formula, symmetry, theory, longitudinal elastic wave velocity (v_l) [km s⁻¹]
LaY5Cu4, P4/mmm, ML-r2SCAN meta-GGA, 4.08